Machine-learning estimates, not calculations

Compound	Method	Remark	Work of separation [J/m²]
rock salt-type ZrC(001) with a La(111) overlayer	ML-r²SCAN+rVV10	this method has passed no lab check, and failed one on pairs that react	2.16
orthorhombic SrSn(001) on an orthorhombic Cs2P3(001) substrate	ML-r²SCAN+rVV10	this method failed a lab check: work of separation	0.22
R-3m PdCoO2(01-15) on Fm-3m Cs2SnCl6(111)	ML-r²SCAN+rVV10	this method failed a lab check: work of separation	0.71
monoclinic HfZrO4(001) [ferroelectric hafnia (100)] on an orthorhombic CdP2(010) substrate	ML-r²SCAN+rVV10	-	0.66
B2 TmTl(110) on a trigonal SnS2(0001) substrate	ML-r²SCAN+rVV10	this method failed a lab check: work of separation	1.86
Si-terminated W5Si3-type W5Si3(110) with a Tl(0001) overlayer	ML-r²SCAN+rVV10	this method has passed no lab check, and failed one on pairs that react	1.17
pyrite-type PdSb2(111) on a rhombohedral TlSbTe2(0001) substrate	ML-r²SCAN+rVV10	this method failed a lab check: work of separation	1.01
TiSi2(001) [Fddd] on a hexagonal MoTe2(0001) substrate	ML-r²SCAN+rVV10	this method failed a lab check: work of separation	0.68
orthorhombic FeB(110) on a C11b TaNi2(112) substrate	ML-r²SCAN+rVV10	-	4.44
P-6m2 WC(10-10) on Pm-3m LiTl(110)	ML-r²SCAN+rVV10	-	1.96
CuAu-I-type MnPt(101) on a cubic LaMg(100) substrate	ML-r²SCAN+rVV10	-	2.65
Pnma LaGaO3(100) on F-43m ZnS(110)	ML-r²SCAN+rVV10	-	1.3
orthorhombic Ti6Ge5(010) on a cubic ScPt3(100) substrate	ML-r²SCAN+rVV10	-	3.98
tetragonal NbP(001) on a hexagonal Sr(10-11) substrate	ML-r²SCAN+rVV10	-	1.89
orthorhombic Cr3C2(100) on a NaCl-type ErAs(100) substrate	ML-r²SCAN+rVV10	-	2.57
hexagonal ScB2(10-11) on a trigonal HfS2(0001) substrate	ML-r²SCAN+rVV10	this method failed a lab check: work of separation	0.85
cubic CoGa(110) on a cubic Mo3Si(110) substrate	ML-r²SCAN+rVV10	-	4.38
Pm-3m ZrRu(100) on Fm-3m CaO(100)	ML-r²SCAN+rVV10	this method failed a lab check: work of separation	2.4
Pm-3m TiIr3(100) on P63/mmc Ti3SiC2(0001)	ML-r²SCAN+rVV10	-	6.47
rutile-type OsO2(110) with a Rh(111) overlayer	ML-r²SCAN+rVV10	this method has passed no lab check, and failed one on pairs that react	2.33
orthorhombic Ru5Si3(010) on a CaF2-type NiSi2(111) substrate	ML-r²SCAN+rVV10	-	3.51
tetragonal MnIr(112) on a scheelite-type CaWO4(001) substrate	ML-r²SCAN+rVV10	this method failed a lab check: work of separation	1.05
cubic CoSi2(110) on a B1 NaI(110) substrate	ML-r²SCAN+rVV10	this method failed a lab check: work of separation	0.57
orthorhombic Fe3Al2Si4(010) on a face-centered cubic Pb(100) substrate	ML-r²SCAN+rVV10	-	1.69